Estimates, from a fitted model

Columns: ML-estimated Debye temperature Θ_D [K]; ML-estimated thermal conductivity [W/(m K)]; ML-estimated bulk modulus K [GPa]; ML-estimated average volume per atom [Å³]
AlPPd, 366 4.85 128 15.41
Al2VPd5, 306 11.1 170 14.35
ScFe3Zn9, 367 20.5 109 14.40
TiCd13, 184 31.1 56 21.3
Fe2.92As0.25Ge0.77Te2, 214 3.51 46.4 18.88
Ti3Al0.55Ga0.45, 465 7.3 110 16.69
SrGeS2 [P2_1/c], 265 1.58 42.2 24.9
La3ZrAs5, 272 6.4 80 23.9
BiPdS, 195 6.8 85 20.9
Co2(FeGe)3, 382 5.2 162 12.43
CuAsRh, 280 8.9 146 13.94
ErAl3Ir2, 323 19.6 160 16.62
NdCu0.7In1.3 [P6_3/mmc], 244 12.0 67 23.5
Ni15Ge4, 397 22.0 191 11.27
Ni4Sb4.7Sn7.3 [Im-3], 252 29.8 85 22.2
InSnY, 240 18.5 60 25.6
TaFeB, 530 19.7 287 11.01
NdNiAsO, 278 3.27 101 16.59
CdBi2Se4, 171 0.78 45.5 27.9
TaTl2Si2, 206 12.1 84 20.8
TaIr2O2, 319 19.2 312 12.28
Ba2P3, 243 1.28 40.3 29.0
Ti3N, 497 14.7 165 13.76
BaPd2P2, 263 20.7 66 20.1
ScSiIr2, 352 13.1 236 14.75
SrAg2Ge0.02Sn1.98, 177 36.4 54 25.4
YbVSi, 285 5.1 88 18.45
LaNa0.02Ag0.38Se2, 232 0.83 63 25.7
GeCo3As, 334 5.5 158 12.57
B2.53Mo5P0.47, 523 23.4 295 11.97
AgHgAs0.9Sb0.1S3, 165 0.340 32.1 22.2
CaAlGe, 286 13.9 52 22.8